Machine-learning estimates, not calculations

ML-predicted r2SCAN+rVV10 gives a Pnnm PtGe2(110)/I-42d MgSiAs2(001) junction (remark: this method failed a lab check: work of separation) a work of interfacial separation of 1.2 J m⁻².

ML-predicted r2SCAN+rVV10 gives a Fd-3m Ti2C(100)/I4/mcm SrS2(112) junction (remark: this method failed a lab check: work of separation) a work of interfacial separation of 2.7 J m⁻².

ML-predicted r2SCAN+rVV10 gives I4/mmm VNi3(001) on Pm-3n Mo3Ga(100) a work of interfacial separation of 5.3 J m⁻².

ML-predicted r2SCAN+rVV10 gives a Pbam Bi2Al4O9(100)/P-4m2 AlGaAs2(100) [zincblende (110)] junction a work of interfacial separation of 1.3 J m⁻².

ML-predicted r2SCAN+rVV10 predicts that P63/mmc Ti2GaC(0001) on P4/nmm WO3(001) (remark: this method failed a lab check: work of separation) has a work of interfacial separation of 3.3 J m⁻².

ML-predicted r2SCAN+rVV10 predicts that a Pm-3m NbO(100)/Fm-3m LaMg3(100) junction has a work of interfacial separation of 2.1 J m⁻².

ML-predicted r2SCAN+rVV10 predicts that Fd-3m LaRh2(110) on P4/mcc TaTe4(110) has a work of interfacial separation of 2.1 J m⁻².

ML-predicted r2SCAN+rVV10 gives Ni(001) on TiO2(100) (rutile structure) (remark: this method failed a lab check: a work of adhesion's change between two substrates) a work of separation (WoS) of 1.5 J m⁻².

ML-predicted r2SCAN+rVV10 predicts that a P4/mbm RbAlF4(001)/P-421m BaSe3(001) junction has a work of interfacial separation of 0.1 J m⁻².

ML-predicted r2SCAN+rVV10 predicts that Mo(110) on PtSi(011) (MnP structure) (remark: this method has passed no lab check, and failed one on pairs that react) has a work of separation (WoS) of 3.8 J m⁻².

ML-predicted r2SCAN+rVV10 gives a P63/mcm Hf5Si3(10-10)/Cmc21 HfGeTe4(010) junction (remark: this method failed a lab check: work of separation) a work of interfacial separation of 1.7 J m⁻².

ML-predicted r2SCAN+rVV10 gives a Fd-3m MgCu2(110)/Fm-3m Cu(110) junction a work of interfacial separation of 3.6 J m⁻².

ML-predicted r2SCAN+rVV10 gives a Pm-3m TmAu(110)/P63/mmc Sm(0001) junction a work of interfacial separation of 2.2 J m⁻².

ML-predicted r2SCAN+rVV10 gives a P-62m TaN(11-20)/Fm-3m NbN(100) junction a work of interfacial separation of 2.5 J m⁻².

ML-predicted r2SCAN+rVV10 predicts that NiAl(110) on Si-ended V3Si(111) (A15 structure) (remark: this method has passed no lab check, and failed one on pairs that react) has a work of separation (WoS) of 3.3 J m⁻².

ML-predicted r2SCAN+rVV10 gives R-3m MoB2(10-14) on R-3m Y2C(10-14) a work of interfacial separation of 2.6 J m⁻².

ML-predicted r2SCAN+rVV10 predicts that P63mc MoN(10-10) on Pm-3m KZnF3(100) (remark: this method failed a lab check: work of separation) has a work of interfacial separation of 1.6 J m⁻².

ML-predicted r2SCAN+rVV10 predicts that a Fm-3m NiSi2(111)/I4/mcm CoSn2(100) junction has a work of interfacial separation of 1.6 J m⁻².

ML-predicted r2SCAN+rVV10 gives an I4/mmm In(001)/Pnnm InS(100) junction (remark: this method failed a lab check: work of separation) a work of interfacial separation of 0.3 J m⁻².

ML-predicted r2SCAN+rVV10 gives the NiGe(011) (MnP type)–Al(111) interface (remark: this method has passed no lab check, and failed one on pairs that react) a work of separation (WoS) of 2 J m⁻².

ML-predicted r2SCAN+rVV10 gives a Fm-3m Pt(110)/Fm-3m TbTe(100) junction a work of interfacial separation of 3.2 J m⁻².

ML-predicted r2SCAN+rVV10 gives a P63/mmc SrAgP(10-10)/R-3m KLaS2(10-14) junction a work of interfacial separation of 0.7 J m⁻².

ML-predicted r2SCAN+rVV10 gives a Fm-3m NaI(100)/Pnma BiF3(010) junction a work of interfacial separation of 0.3 J m⁻².

ML-predicted r2SCAN+rVV10 gives a P63/mmc MoSe2(0001)/P4bm Ba2TiSi2O8(100) junction a work of interfacial separation of 0.3 J m⁻².

ML-predicted r2SCAN+rVV10 predicts that a R-3m SrSn2As2(0001)/Pm-3m Ni3Ge(111) junction has a work of interfacial separation of 1.5 J m⁻².

ML-predicted r2SCAN+rVV10 predicts that an I4/mmm La2BiO2(103)/C2/m TiO(001) junction has a work of interfacial separation of 1.9 J m⁻².

ML-predicted r2SCAN+rVV10 predicts that a P63/mmc Ru(0001)/P63/mmc Lu(0001) junction has a work of interfacial separation of 4.3 J m⁻².

ML-predicted r2SCAN+rVV10 predicts that a Fm-3m HoAs(100)/Cmcm V2B3(010) junction has a work of interfacial separation of 2.7 J m⁻².

ML-predicted r2SCAN+rVV10 gives the TaN(001) (rock salt structure)–RuAl(110) interface (remark: this method has passed no lab check, and failed one on pairs that react) a work of separation (WoS) of 3.6 J m⁻².

ML-predicted r2SCAN+rVV10 gives C2/m NbAs2(20-1) on P63/mmc Pt2Si3(0001) a work of interfacial separation of 2 J m⁻².

ML-predicted r2SCAN+rVV10 gives P63/mmc Ti2InN(10-10) on Pnma Ni2Si(001) a work of interfacial separation of 2.6 J m⁻².

ML-predicted r2SCAN+rVV10 gives a Pbca ZnSb(010)/P-3m1 CaMg2As2(10-11) junction a work of interfacial separation of 0.6 J m⁻².